# Approximate values from a learned model for known or invented materials

When Cd2RuCl6 [Pnnm] is calculated with ML-HSE06, the estimated band gap is 2.82 eV.
When Ca4Se3S [P-4m2] is calculated with ML-DD-RSH-CAM with spin-orbit coupling, the estimated band gap is 4.71 eV.
When Rb2WO4 [Pnma] is calculated with ML-HSE06, the estimated band gap is 6.40 eV.
When Er2CdGe2 [P4/mbm] is calculated with ML-HSE06 (remark: 4f levels left out), the estimated band gap is 0.00 eV.
We ran ML-HSE06 on SrSbBr [C2/m] and found that its estimated band gap is 0.18 eV.
We ran ML-HSE06 on YbSm3YBr15 [P3] (remark: 4f levels left out) and found that its estimated band gap is 2.13 eV.
When Zn3BeO4 [I-42m] is calculated with ML-HSE06, the estimated band gap is 3.44 eV.
We ran ML-HSE06 on YScZnIn [F-43m] and found that its estimated band gap is 0.00 eV.